crystal, functional, remark, low-frequency dielectric constant
amorphous Au60Zr21Al19 oxide, ML-r2SCAN, a learned potential made the glass, 15.5
a-GaGePSe (atomic ratio Ga:Ge:P:Se = 12:44:10:34), ML-r2SCAN, a learned potential made the glass, 20.1